formula	symmetry	case	theory	remark	result
GeInLa4Si5	P6mm	neutral Si vacancy, Si-rich	ML-r2SCAN	-	energy of formation 0.86 eV
Al3Ga3N10Sc4	P2_1	-	ML-r2SCAN	-	predicted electronic band gap 2.85 eV
Sn3Mo electrode on a-HfSiO4	-	-	ML-r2SCAN	a learned potential made the glass; this method failed a lab check	effective work function of the metal on the dielectric 4.43 eV
CrTe	Pm-3m	(211) surface	ML-r2SCAN	-	electron work function 4.60 eV
Na8P2S	C2/m	-	ML-r²SCAN+rVV10	-	r2SCAN-BTE orientationally averaged lattice thermal conductivity at 300 K in the isotopically pure limit 1.03 W/(m·K)
Se2Te2Ti3	C2/m	-	ML-HSE06	-	predicted electronic band gap 0.00 eV
amorphous Te54Ge40As6	-	-	ML-r²SCAN with HSE06's shift	a learned potential made the glass; this method failed a lab check	predicted optical gap E_opt from Tauc extrapolation 0.41 eV
CaHgP2Sn2	P-3m1	-	ML-r2SCAN	-	room-temperature resistivity 63 μΩ·cm
Mg2Cd4SeS4O	P1	-	ML-r2SCAN	-	ion-clamped dielectric constant (r²SCAN) 4.95
CuP2S6Zn	P2/m	(001) face	ML-r²SCAN+rVV10	-	surface energy 0.16 J m⁻²
Ca7SnN6	Ibam	at 300 K	ML-r2SCAN	-	phonon thermal conductivity of the isotopically pure crystal 2.76 W/(m·K)
C3PdZr2	Immm	(130) face	ML-r2SCAN	-	electron work function 4.06 eV
Zr2N2S	P-3m1	Ni on Zr's site	ML-DD-RSH-CAM	further charges may be stable	transition level ε(0/-1) measured from the VBM 0.10 eV
Ag2Al2GaMg2Pd	Cmce	-	ML-r2SCAN	without LO-TO splitting	highest-frequency Γ mode without LO–TO splitting 309 cm⁻¹
La2O9Se3	Pnma	O-site N	ML-r²SCAN with HSE06 band edges	further charges may be stable	transition level ε(0/-1) measured from the VBM 1.91 eV
B3Ru2	R-3m	(0001) face	ML-r2SCAN	-	electron work function 5.08 eV
amorphous Sr74Na26 oxide	-	-	ML-r2SCAN	a learned potential made the glass	low-frequency dielectric constant 12.9
cubic CsH(100)/InSe(0001) [P6_3/mmc] heterojunction	-	-	ML-r²SCAN+rVV10 with HSE06 band edges	-	valence band lineup (CsH measured from InSe) 1.24 eV
SrAlZn4Co5Hg	Pm	(121) surface	ML-r2SCAN	-	surface energy 1.10 J m⁻²
Y2Cu16Al	R3m	-	ML-r2SCAN	-	room-temperature resistivity 17.7 μΩ·cm
Hf4O16Sn3Ti	Immm	-	ML-HSE06	-	predicted electronic band gap 4.05 eV
tetragonal zirconia-structured HfO2(001)/CuAu(101) interface	-	-	ML-r²SCAN+rVV10 with HSE06 band edges	-	n-SBH 1.89 eV
O9Sb2Se2	P4_12_12	(001) face, from the bulk band edges	ML-r2SCAN	-	E_vac − E_VBM 7.13 eV
Co2P2Y	P4/nmm	(110) face	ML-r2SCAN	-	surface energy 1.52 J m⁻²
As2P3S15	Cmce	-	ML-r²SCAN and r²SCAN+rVV10	-	low-frequency dielectric constant 6.18
O2Zr	P-3m1	(0001) face	ML-r2SCAN	-	E_vac − E_VBM 8.60 eV
cubic SnTe(100)/rhombohedral BaTiO3(11-20) heterojunction	-	-	ML-r²SCAN+rVV10 with HSE06 band edges	-	valence band lineup (SnTe measured from BaTiO3) 3.49 eV
Ag3Co on amorphous SiO2	-	-	ML-r2SCAN	a learned potential made the glass	unrelaxed interfacial separation energy per unit area 0.18 J m⁻²
TmAg3I3Cl3	C2/m	(001) surface	ML-r2SCAN	-	surface energy 0.06 J m⁻²
amorphous Ti50Fe33C17 (mass density 2.180 g cm⁻³)	-	-	ML-r²SCAN+rVV10	a learned potential made the glass	Young's modulus (Y) 141 GPa
AlF7Hf	Pnma	Al vacancy	ML-r²SCAN with HSE06 band edges	further charges may be stable	transition level ε(+1/0) measured from the VBM 1.70 eV
As3Cd2Sr2	C2/m	-	ML-r²SCAN+rVV10	-	bulk modulus K 52 GPa